# Approximate values from a learned model for real and hypothetical materials (not calculations)

KLaHf₃Zr₃CN₈ (R3m) by ML-HSE06 hybrid DFT -> predicted VBM–CBM gap 1.11 eV